Estimates, from a fitted model

Columns: ML-estimated bulk modulus [GPa]; ML-estimated melting point T_m [K]; ML-estimated energy of formation [eV/atom]; ML-estimated thermal conductivity [W/m·K]
Y4Ti3Sb2O15 | 130 1725 -3.21 1.5
Mg4Ba3O7 (Fm-3m) | 102 2044 -3.00 3.3
NaLaMo2O8 (C2/c) | 76 1414 -2.54 2.5
Ce₀.₆La₀.₄Se₁.₉ | 69 1736 -1.95 1.0
Nb₀.₂₉Mo₀.₇₁B₂ | 281 2772 -0.50 50
Na2ZnCl4 | 22.1 707 -1.85 1.2
YMn₂AgSn₃ | 65 1189 -0.32 8
BaFeO2 | 89 1763 -2.25 3.0
RbAl₅S₈ | 28.8 1378 -1.44 1.8
TiB6 | 191 2340 -0.25 43
SiSn₃Te₃O₁₄ | 56 1173 -1.71 1.7
FeCoReIr | 279 1883 -0.09 25
Dy₂Pt₂O₇ | 217 2047 -2.24 5.9
In₂Bi₂Se₃ | 31.0 903 -0.42 0.60
Cu8.996Pd0.936Nb0.104Sn2.964 | 121 1083 -0.12 44
RbPbF3 | 34.1 893 -2.58 1.0
Ca3O2Ni6 | 115 1472 -1.00 16
Be3Al1.91Cr0.09Si6O18 | 172 1912 -3.16 9
ErCo₄Si₄ | 177 1761 -0.61 21
Fe₂.₃₃Ni₀.₆₇P | 168 1315 -0.39 7.0
Sm₄Mn₃Mo₄O₂₀ | 101 1563 -2.70 1.9
KScCl₄ | 17.7 851 -2.37 1.6
Sc₆Se₅ | 80 1912 -1.68 5.4
SbTe | 38.0 846 -0.12 1.0
O₁.₉₇₁Y₀.₀₇Zr₀.₉₃ | 185 2473 -3.80 3.9
magnesium monohydride (MgH) | 43.4 869 -0.12 71
gadolinium dichloride (GdCl₂) | 32.3 1113 -2.37 2.0
NdMnAsO₀.₉₈F₀.₀₂ | 74 1779 -2.06 4.8
La₂GaNi₉ | 130 1498 -0.32 17
Cr2MoSe4 | 61 1295 -0.68 1.9
Sm₂CaAl₂O₇ | 173 2070 -3.65 3.3
CePt₂Pb₇ | 65 968 -0.35 13